Rough figures, taken from calculations and perturbed at random

When a pair made of a Sc-on-Si substitution and a vanadium-on-Si substitution in 4H-SiC in No. 186 is calculated with approximate DFT-HSE06, the E_bind (n-type limit, EF = Ec, isolated defects minus complex) is -0.36 eV.
We ran approximate HSE06 on an empty Zn lattice site and S on the O sublattice side by side in wurtzite ZnO (remark: S_O–v_Zn can rearrange into a lower defect) and found that its binding energy with pair and constituents neutral is 2.25 eV.
When the interstitial Br atom with charge +1 in HfO2 (polar orthorhombic) is calculated with approximate r2SCAN, the migration barrier (along [1 0 0]) is 0.99 eV.
We ran approximate HSE06 on a complex of tin at a silicon site and an oxygen atom at an interstitial site in α-quartz SiO2 (remark: the host may rearrange around Sn_Si–O_i(-1)) and found that its -1/-2 level, VBM-referenced is 4.65 eV.
When W at a site normally held by Hf paired with a single Sr atom replacing Hf at nearest-neighbour distance in Hf0.5Zr0.5O2 in hafnia's polar orthorhombic form, with Hf and Zr in alternate (001) planes is calculated with approximate HSE06, the thermodynamic charge transition level (0/-1) from the valence band is 3.15 eV.
When the Be_Ga-V_O complex in β-Ga2O3 in C2/m is calculated with approximate HSE06, the fixed-charge binding energy for Be_Ga(-1) + v_O(+2) → Be_Ga–v_O(+1) is 1.72 eV.
We ran approximate r2SCAN on interstitial Ga diffusion in MgO in Fm-3m (rock-salt, charge +3) and found that its migration barrier (in all three dimensions) is 0.87 eV.
We ran approximate HSE06 on substitutional magnesium on the indium sublattice next to zinc in place of one indium atom in bixbyite In2O3 (remark: the host may rearrange around Mg_In–Zn_In(+1); the host may rearrange around Mg_In(+1); the host may rearrange around Zn_In(+1)) and found that its binding energy with the Fermi level at the host's own trapped hole's level is 1.52 eV.